Predictions of a model fitted to DFT for known or invented materials:

Q: What does ML-r2SCAN meta-GGA give for GaV₄C₃ (P6₃/mmc, #194)?
A: The maximum plasma energy ħω_p is 2.79 eV.

Task: estimate the ML-r2SCAN meta-GGA result for CaCoZn3 (Cmcm).
Answer: maximum plasma energy ħω_p 3.69 eV

Task: estimate the ML-r2SCAN meta-GGA result for UTm₂As₃N (Amm2, #38).
Answer: maximum plasma energy ħω_p 2.08 eV

Task: estimate the ML-r2SCAN meta-GGA result for Ru₂Zr₃ (P4/mmm, #123).
Answer: maximum plasma energy ħω_p 3.92 eV

Task: estimate the ML-r2SCAN meta-GGA result for Ga₇Mn₄La₃ (Pmm2, #25).
Answer: maximum plasma energy ħω_p 2.36 eV

Task: estimate the ML-r2SCAN meta-GGA result for Mg8AuGe2 (C2/m).
Answer: maximum plasma energy ħω_p 4.23 eV

Task: estimate the ML-r2SCAN meta-GGA result for Ti₃Te₇ (Pmmn, #59).
Answer: maximum plasma energy ħω_p 3.52 eV

Q: What does ML-r2SCAN+rVV10 give for Bi₄Sn₆In₄Cd (P4/m, #83)?
A: The maximum plasma energy ħω_p is 6.13 eV.

Task: estimate the ML-r2SCAN meta-GGA result for Sr₂LaGe₃Pt₃Se₃ (P4/nmm, #129).
Answer: maximum plasma energy ħω_p 4.27 eV

Q: What does ML-r2SCAN meta-GGA give for ordered RaAl₂.₅In₁.₅C₂ (C2/m, #12)?
A: The maximum plasma energy ħω_p is 3.85 eV.

Q: What does ML-r2SCAN meta-GGA give for Au₃Rh₂Ga₃Sr₃Ba₆ (P2/m, #10)?
A: The maximum plasma energy ħω_p is 2.00 eV.

Task: estimate the ML-r2SCAN meta-GGA result for BiPt₃Sr₂Ge₄ (P-4m2, #115).
Answer: maximum plasma energy ħω_p 4.59 eV